ML estimates for possibly hypothetical materials:

Compound; Symmetry; System; Theory; Remark; Result
BaSi6/N-terminated diamond(100) interface; -; -; ML-DFT (r2SCAN); -; interfacial energy per unit area (γ_int) 1.68 J/m²
Al0.875Ga0.125As0.1875P0.8125/GaAs0.4375P0.5625 on Si0.25Ge0.75(001); -; -; ML-HSE06+SOC; this method failed a lab check; band offset VBM(first layer) − VBM(second layer) -0.60 eV
Si3NiSn; P-4m2; -; ML-r2SCAN+rVV10; -; predicted energy gap 0.00 eV
Tb6Ni2Mg; Immm; (101)-oriented surface; ML-DFT (r2SCAN); -; surface energy 1.07 J/m²